Estimates for ideal, clean interfaces

Pnma Sb2S3(101) on Fm-3m MnSe(100) by estimated r2SCAN+rVV10 => work of separation 0.6 J/m²
cubic V3Sn(111)/fcc silver(100) junction by estimated r2SCAN+rVV10 => work of separation 2.41 J/m²
palladium(001) in contact with Al-terminated 211 MAX-structured Ta2AlC(0001) by estimated r2SCAN+rVV10 (remark: this method has passed no lab check, and failed one on pairs that react) => work of separation 5.27 J/m²
cubic YbHg(111)/1T-PtTe2(0001) junction by estimated r2SCAN+rVV10 => work of separation 1.42 J/m²